Estimated by a model fitted to DFT

Task: estimate the surrogate r2SCAN+rVV10 result for a Mo2N(101)/Ta2Ni(211) stack.
Answer: work of separation 5.8 J m⁻²

Q: What does surrogate r2SCAN+rVV10 give for a Sr(10-11)/KF(100) stack (remark: this method failed a lab check: work of separation)?
A: The work of separation is 0.3 J m⁻².

Q: What does surrogate r2SCAN+rVV10 give for a Rh2S3(010)/KI(110) stack?
A: The work of separation is 0.4 J m⁻².

Task: estimate the surrogate r2SCAN+rVV10 result for an AuSn(0001)/Bi2Te2Se(0001) stack (remark: this method failed a lab check: work of separation).
Answer: work of separation 0.8 J m⁻²

Q: What does surrogate r2SCAN+rVV10 give for Cmc21 Zn2PN3(100) on P63/mmc CuAlO2(11-20)?
A: The work of separation is 1.7 J m⁻².

Task: estimate the surrogate r2SCAN+rVV10 result for an IrP3(100)/orthorhombic CaSnO3(010) stack.
Answer: work of separation 1.4 J m⁻²

Q: What does surrogate r2SCAN+rVV10 give for a NbAs(101)/InTe(110) stack?
A: The work of separation is 1.9 J m⁻².

Task: estimate the surrogate r2SCAN+rVV10 result for a BaNb4O6(001)/Cu2CdGeTe4(110) stack (remark: this method failed a lab check: work of separation).
Answer: work of separation 0.7 J m⁻²

Q: What does surrogate r2SCAN+rVV10 give for a MgGeN2(100)/CaZn2As2(10-11) stack?
A: The work of separation is 1.1 J m⁻².

Task: estimate the surrogate r2SCAN+rVV10 result for a CoAl(110)/TaB(010) stack.
Answer: work of separation 4.8 J m⁻²

Task: estimate the surrogate r2SCAN+rVV10 result for a SrHg(110)/Cu3TaSe4(110) stack (remark: this method failed a lab check: work of separation).
Answer: work of separation 1.2 J m⁻²

Task: estimate the surrogate r2SCAN+rVV10 result for Fm-3m CoSi2(110) on Pm-3m VTc(110).
Answer: work of separation 4.8 J m⁻²

Task: estimate the surrogate r2SCAN+rVV10 result for a TiAl3(101)/RaF2(111) stack (remark: this method failed a lab check: work of separation).
Answer: work of separation 0.9 J m⁻²

Q: What does surrogate r2SCAN+rVV10 give for a cubic C(110)/hexagonal MoTe2(0001) stack?
A: The work of separation is 0.4 J m⁻².

Task: estimate the surrogate r2SCAN+rVV10 result for a NdTe(100)/PbSe(100) stack (remark: this method failed a lab check: work of separation).
Answer: work of separation 1 J m⁻²

Q: What does surrogate r2SCAN+rVV10 give for Fd-3m TiW(100) [bcc (100)] on P63/mmc Re(10-10)?
A: The work of separation is 5 J m⁻².